Estimates, from a fitted model

# ML-estimated direct gap [eV]; ML-estimated elastic modulus [GPa]; ML-estimated high-frequency dielectric constant; ML-estimated highest phonon frequency [cm⁻¹]; ML-estimated ΔH_f [eV/at.]
GaC3NSeSF5 = 4.68 18.5 2.8 1800 -1.17
GeS<sub>0.1</sub>Se<sub>0.9</sub> = 1.24 47.4 13 270 -0.28
Cs3SnS3 = 2.93 20.5 3.9 320 -1.23
Ni<sub>3</sub>O<sub>4</sub>Rb<sub>2</sub> = 2.67 57 3.6 680 -1.35
(CH3NH3)3Bi2Br9 = 3.11 16.3 3.7 2900 -0.44
LiTe2Si = 1.78 36.5 8.0 480 -0.57
Br2PbCl4 = 2.49 12.5 4.1 390 -0.59
IrGe<sub>3</sub>P<sub>3</sub> = 1.61 202 16 410 -0.44
Sr2GdReO6 = 1.31 157 5.3 760 -2.88
MnCrO<sub>2</sub> = 2.54 146 5.3 520 -2.01
(CH<sub>3</sub>NH<sub>3</sub>)<sub>3</sub>Bi<sub>2</sub>S<sub>9</sub> (P6<sub>3</sub>/mmc) = 2.66 19.3 4.5 3000 -0.15
Cs<sub>4</sub>HgI<sub>6</sub> (P4/mnc) = 3.24 12.1 3.3 130 -1.40
BaDyCuSe<sub>3</sub> = 2.14 68 6.4 190 -1.79
RbCrS<sub>2</sub> = 2.46 89 6.0 350 -1.16
Ga<sub>2</sub>CuAsSe<sub>2</sub> = 1.17 87 9 270 -0.52
Ta<sub>0.5</sub>Hf<sub>0.5</sub>N<sub>0.4</sub>O<sub>1.6</sub> = 3.03 267 5.6 850 -3.01
Na3Nd2TaS7 = 2.33 59 5.5 380 -1.75
Ca2VInO6 (P21/c) = 3.96 174 4.5 780 -2.78
Mg<sub>0.29</sub>Fe<sub>0.71</sub>O (Fm-3m) = 2.30 171 4.6 470 -1.94
Na3Sn0.4Hg0.6N5Te11 = 1.35 31.4 10 620 0.01
Ta<sub>0.7</sub>Hf<sub>0.3</sub>N<sub>0.5</sub>O<sub>1.5</sub> = 2.78 301 6.3 870 -2.79
Hf3Ta2Tl6S14 = 1.62 51 8 400 -1.11
Y<sub>2</sub>Te<sub>3</sub> = 0.96 55 9 180 -1.61
SrGeN<sub>2</sub> = 4.02 129 4.9 830 -0.79